ML-HSE06 on a learned potential's paths gives vacancy-mediated barium self-diffusion in BaGeN2 (Pna21, orthorhombic) (ion charge: 2, path: the easiest) an E_m of 0.9 eV. ML-r²SCAN on a learned potential's paths predicts that vacancy-mediated yttrium self-diffusion in Y6Ga5 (P63/mmc, hexagonal) (path: the easiest) has an E_m of 0.8 eV. ML-r²SCAN on a learned potential's paths gives Cs migration by the vacancy mechanism in Cs2Sb2(SeO3)3F2 (Cm) (charge: 1, path: the easiest) an E_m of 0.6 eV. ML-HSE06 on a learned potential's paths predicts that vacancy-mediated zinc self-diffusion in HgZnP2O7 (C2, monoclinic) (ion charge: 2, path: the easiest) has an E_m of 1.4 eV. ML-r²SCAN on a learned potential's paths gives vacancy-mediated platinum self-diffusion in Mn2PtGa (P4/nmm, tetragonal) (path: the easiest) an E_m of 1.4 eV. ML-HSE06 on a learned potential's paths predicts that O migration by the vacancy mechanism in LaScO3 (Ibca) (charge: -2, path: the easiest) has an E_m of 0.6 eV. ML-r²SCAN on a learned potential's paths predicts that thulium interstitial migration in PrTm3S6 (Pbcn, orthorhombic) (ion charge: 1, path: the easiest) has an E_m of 1.6 eV. ML-HSE06 on a learned potential's paths predicts that vacancy-mediated oxygen self-diffusion in Hf3SnO8 (P1, triclinic) (ion charge: -2, path: the easiest) has an E_m of 0.8 eV. ML-r²SCAN on a learned potential's paths gives Sc migration by the vacancy mechanism in ScC (P63/mmc) (path: the easiest) an E_m of 1.6 eV. ML-HSE06 on a learned potential's paths predicts that In migration by the interstitial mechanism in In2SbAs (P-4m2) (charge: 3, path: the easiest) has an E_m of 0.6 eV. ML-r²SCAN on a learned potential's paths gives vacancy-mediated nickel self-diffusion in Ti12Co4CuNi (Immm, orthorhombic) (path: the easiest) an E_m of 2.3 eV. ML-r²SCAN on a learned potential's paths gives vacancy-mediated oxygen self-diffusion in Ti(CO3)2 (P63mc, hexagonal) (ion charge: -2, path: the easiest) an E_m of 0.7 eV. ML-r²SCAN on a learned potential's paths gives Sr migration by the vacancy mechanism in SrTiO3 (Pnma) (charge: 2, path: the easiest) an E_m of 3.7 eV. ML-HSE06 on a learned potential's paths gives O migration by the interstitial mechanism in Pr4Cu3SiO11 (Cm) (charge: -2, path: the easiest) an E_m of 1.0 eV. ML-r²SCAN on a learned potential's paths predicts that gold interstitial migration in HfPdAu (P4/nmm, tetragonal) (path: the easiest) has an E_m of 0.4 eV. ML-r²SCAN on a learned potential's paths predicts that vacancy-mediated oxygen self-diffusion in BaTaO2N (P4mm, tetragonal) (ion charge: -2, path: the easiest) has an E_m of 1.0 eV.